Machine-learning estimates, not calculations

[ML-HSE06 hybrid DFT] alpha-quartz silica (P3221), vanadium in an interstitial position complexed with Na in an interstitial position (remark: shallow levels aren't counted): (+/2+) CTL below the CBM = 3.6 eV
[ML-predicted HSE06] α-Al2O3 (R-3c), nearest-neighbor pair of interstitial oxygen and an extra, interstitial copper atom (remark: shallow levels aren't counted): -1/-3 transition level relative to the CBM (downward) = 0.27 eV